Surrogate-model predictions

[ML-estimated HSE] C-type scandium oxide, vacancy–lanthanum defect pair (V_Sc–La_Sc): E_b (positive if bound) for (La_Sc-V_Sc)^3- formed from La_Sc^0 + V_Sc^3- = 0.43 eV
[ML-HSE] InGaZnO4 [P2/m], Be on In's site next to Y on Ga's site, an ordered alloy: E_b (positive if bound) for E_F at midgap = 0.37 eV
[estimated HSE] α-alumina [No. 167], chromium–fluorine defect pair (Cr_i–F_O) (remark: shallow levels aren't counted): (2+/+) CTL above the VBM = 4.67 eV
[ML-estimated HSE] cubic ceria, nitrogen–vacancy defect pair (N_i–V_O) (remark: shallow levels aren't counted): (3+/+) CTL above the VBM = 1.68 eV
[ML-HSE] β-silicon nitride, tantalum–strontium defect pair (Ta_Si–Sr_Si): E_b (positive if bound) for (Sr_Si-Ta_Si)^2- formed from Sr_Si^2- + Ta_Si^0 = 0.49 eV
[ML-estimated HSE] monoclinic HfO2 [P21/c], Ti on Hf's site next to interstitial Cu: E_b (positive if bound) for (Ti_Hf-Cu_i)^3- formed from Ti_Hf^2- + Cu_i^- = -0.08 eV
[estimated HSE] wurtzite AlN [P63mc], In on Al's site next to Si on Al's site (remark: shallow levels aren't counted): (+/-) CTL above the VBM = 5.34 eV
[surrogate HSE] cubic diamond (carbon), fluorine–tin defect pair (F_i–Sn_C): E_b (positive if bound) for neutral defects = 1.04 eV
[ML-HSE] cuprite (cuprous oxide), cobalt–phosphorus defect pair (Co_i–P_O): E_b (positive if bound) for (P_O-Co_i)^2+ formed from P_O^0 + Co_i^2+ = 1.19 eV
[ML-HSE] MgO (magnesium oxide), oxygen–aluminum defect pair (O_i–Al_Mg): E_b (positive if bound) for (Al_Mg-O_i)^+ formed from Al_Mg^+ + O_i^0 = 0.09 eV
[ML-predicted r²SCAN] tetragonal TiO2 (titanium dioxide) [No. 136], iron diffusing interstitially, rutile, q = +2: migration barrier = 1.1 eV
[surrogate HSE] c-BN, Zn on B's site next to interstitial Li: E_b (positive if bound) for (Zn_B-Li_i)^+ formed from Zn_B^0 + Li_i^+ = 0.68 eV
[ML-predicted r²SCAN] tetragonal SnO2 (tin dioxide) [No. 136], bromine diffusing interstitially, rutile, q = -1: migration barrier = 0.39 eV
[ML-HSE] zinc-blende SiGe [F-43m], Sb on Ge's site next to interstitial K, an ordered alloy (remark: shallow levels aren't counted): (2+/0) CTL above the VBM = 0.93 eV
[surrogate HSE] romarchite (tin monoxide), chlorine–gallium defect pair (Cl_i–Ga_Sn): E_b (positive if bound) for (Ga_Sn-Cl_i)^0 formed from Ga_Sn^- + Cl_i^+ = 0.75 eV
[ML-predicted HSE] tetragonal strontium titanate, tantalum–molybdenum defect pair (Ta_Sr–Mo_Sr) (remark: shallow levels aren't counted): (5+/4+) CTL above the VBM = 2.38 eV
[surrogate HSE] Si (silicon), carbon–beryllium defect pair (C_i–Be_Si): E_b (positive if bound) for neutral defects = 2.79 eV
[ML-HSE] tetragonal ZrSiO4 (zirconium silicate) [No. 141], gallium diffusing interstitially, zircon-type, q = +3: migration barrier = 0.31 eV
[ML-predicted HSE] alpha-quartz SiO2 [P3221], P on O's site next to S on O's site (remark: shallow levels aren't counted): acceptor ionization energy (0/-) = 4.18 eV
[ML-predicted HSE] ZnO [P63mc], La migration by the vacancy mechanism, wurtzite, on Zn's site, paired with a vacancy of Zn, charge -1: migration barrier = 1.64 eV
[ML-estimated HSE] 4H-silicon carbide, oxygen–platinum defect pair (O_i–Pt_Si) (remark: shallow levels aren't counted): (2+/+) CTL above the VBM = 0 eV
[ML-estimated HSE] InP (indium phosphide), beryllium–hafnium defect pair (Be_i–Hf_In): E_b (positive if bound) for (Hf_In-Be_i)^+ formed from Hf_In^+ + Be_i^0 = 0.3 eV
[estimated HSE] monoclinic ZrO2 [P21/c], Ge on Zr's site next to Sb on Zr's site: E_b (positive if bound) for (Ge_Zr-Sb_Zr)^+ formed from Ge_Zr^0 + Sb_Zr^+ = 0.27 eV
[ML-HSE] GaAs (gallium arsenide), selenium–oxygen defect pair (Se_As–O_As) (remark: shallow levels aren't counted): (2+/0) CTL above the VBM = 0.54 eV
[ML-estimated HSE] β-Ga2O3 [C2/m], La on Ga's site next to a vacancy of Ga: E_b (positive if bound) for (La_Ga-V_Ga)^- formed from La_Ga^0 + V_Ga^- = 1 eV
[ML-estimated HSE] cubic yttrium oxide, silicon–magnesium defect pair (Si_Y–Mg_Y): E_b (positive if bound) for E_F at midgap = 0.6 eV
[surrogate r²SCAN] CdTe (cadmium telluride), nitrogen diffusing interstitially, q = -1: migration barrier = 0.93 eV
[ML-predicted HSE] diamond-cubic Ge [Fd-3m], S on Ge's site next to interstitial Be: E_b (positive if bound) for (S_Ge-Be_i)^2+ formed from S_Ge^0 + Be_i^2+ = 1.36 eV
[ML-predicted HSE] ZnSe (zinc selenide), vacancy–molybdenum defect pair (V_Se–Mo_Zn) (remark: shallow levels aren't counted): (2+/+) CTL above the VBM = 1.09 eV
[ML-predicted HSE] GaN (gallium nitride), sodium–gallium defect pair (Na_i–Ga_i): E_b (positive if bound) for (Ga_i-Na_i)^2+ formed from Ga_i^+ + Na_i^+ = -0.15 eV
[estimated HSE] bixbyite indium oxide, gallium–calcium defect pair (Ga_In–Ca_In): E_b (positive if bound) for E_F at the CBM = 0.07 eV
[ML-HSE] HfZrO4 [Pc], Sr on Hf's site next to W on Hf's site, an ordered alloy: E_b (positive if bound) for (Sr_Hf-W_Hf)^3- formed from Sr_Hf^2- + W_Hf^- = -0.15 eV